Estimated by a model fitted to DFT

crystal & space group & case & functional & migration barrier [eV] \\
\hline
ordered ferroelectric Hf0.5Zr0.5O2 & #7 & interstitial Au (Au_i) diffusion, charge state +1 & surrogate r2SCAN & 1.3 \\
wurtzite AlN & #186 & interstitial Cr (Cr_i) diffusion, charge state +1 & ML-r2SCAN & 2.09 \\